| Compound | Symmetry | Case | Method | Four-phonon percentage of the total scattering rate of heat-carrying phonons |
|---|---|---|---|---|
| Cu2Ca2K2N4O7 | Pna2_1 | at 300 K | ML-DFT-r2SCAN | 19.2 |
| ScP3O9 | Cc | at 300 K | ML-DFT-r2SCAN | 40.2 |